These calculated values have been blurred a little, so none is exact

crystal, symmetry, case, functional, remark, result
diamond cubic Si, -, single Ga atom replacing Si in the first coordination shell of a single Cr interstitial, approximate HSE06, -, distance of the +1/0 level below the conduction band 1 eV
monoclinic Ga2O3, -, nearest-neighbor pair of a V_Ga vacancy and Mg in place of one Ga atom, approximate HSE06, Mg_Ga–v_Ga(+2) can rearrange into a lower defect; the host may rearrange around Mg_Ga–v_Ga(+2); Mg_Ga–v_Ga(+1) can rearrange into a lower defect; the host may rearrange around Mg_Ga–v_Ga(+1); Mg_Ga–v_Ga can rearrange into a lower defect, transition level below conduction band (+2/+1) 3.28 eV
tetragonal SrTiO3, -, vacant Sr site beside substitutional Al on the Ti sublattice, approximate HSE06, "sensitive to the host's soft mode; the perfect host can distort, which the reference lacks; the host may rearrange around Al_Ti–v_Sr(0)", ε(0/-3) measured down from the conduction band edge 2.45 eV
monoclinic ZrO2, -, nearest-neighbour pair of one Ti atom in place of a host Zr atom and N at a site normally held by O, approximate HSE06, -, charge transition level (+4/+3) below the conduction band minimum 3.93 eV
alpha-Al2O3, R-3c, Hf_Al-Hf_Al pair, approximate HSE06, -, E_C − ε(0/-1) 1.22 eV
h-BN, P63/mmc, N on B's site next to N on B's site, approximate HSE06, the host may rearrange around N_B–N_B(-1), 0/-1 level below the conduction band minimum 0.75 eV
orthorhombic Si2N2O, -, missing N atom, approximate HSE06, v_N(0) can rearrange into a lower defect; v_N can rearrange into a lower defect, distance of the +1/0 level below the conduction band 3.55 eV
zinc-blende ZnS, F-43m, nearest-neighbour configuration of the Zn vacancy and the Zn monovacancy, approximate HSE06, v_Zn–v_Zn(0) can rearrange into a lower defect; v_Zn–v_Zn can rearrange into a lower defect, transition level below conduction band (0/-2) 2.45 eV
wurtzite AlN, -, Hf on Al's site next to a vacancy of N, approximate HSE06, -, E_C − ε(-1/-2) 1.12 eV